{"compound": "CaMgS₂", "space_group": "P3m1", "method": "ML-r²SCAN", "hole effective mass m_h* in the (001) plane [m_0]": 1.89}
{"compound": "SnBaAs₂", "space_group": "I4̄2d", "method": "ML-r2SCAN+rVV10", "hole effective mass m_h* in the (001) plane [m_0]": 0.49}